ML-r²SCAN predicts that K2Ra2GdYB4O12 (C2/c) has a hole effective mass of 4.1 m₀.
ML-r2SCAN+U+rVV10 predicts that TiRe2SeCl7 (Ima2) has a hole effective mass of 8.1 m₀.